At the ML-r2SCAN+rVV10 level, niobium silicon germanium oxide glass (Nb$_{0.43}$Si$_{0.3}$Ge$_{0.27}$O$_{2.215}$) (remark: a learned potential made the glass) shows a formation energy of -2.58 eV/atom.
At the ML-r2SCAN+rVV10 level, amorphous Zr94Zn6 oxide (remark: a learned potential made the glass) shows a formation energy of -3.58 eV/atom.
According to ML-r2SCAN+rVV10, silicon calcium oxide glass (Si$_{0.74}$Ca$_{0.26}$O$_{1.74}$) (remark: a learned potential made the glass) has a formation energy of -3.09 eV/atom.
At the ML-r2SCAN+rVV10 level, amorphous In61Sn17Ga15Ni7 oxide (remark: a learned potential made the glass) shows a formation energy of -1.80 eV/atom.
At the ML-r2SCAN+rVV10 level, amorphous Si61Hf39 oxide (remark: a learned potential made the glass) shows a formation energy of -3.21 eV/atom.
At the ML-r2SCAN+rVV10 level, Si$_{26.1}$Al$_{14.7}$O$_{29.6}$N$_{29.6}$ glass (remark: a learned potential made the glass) shows a formation energy of -2.02 eV/atom.
At the ML-r2SCAN+rVV10 level, hafnium scandium silicon zirconium oxide glass (Hf$_{0.52}$Sc$_{0.29}$Si$_{0.1}$Zr$_{0.09}$O$_{1.855}$) (remark: a learned potential made the glass) shows a formation energy of -3.67 eV/atom.
At the ML-r2SCAN+rVV10 level, hafnium silicon niobium oxide glass (Hf$_{0.45}$Si$_{0.35}$Nb$_{0.2}$O$_{2.1}$) (remark: a learned potential made the glass) shows a formation energy of -3.25 eV/atom.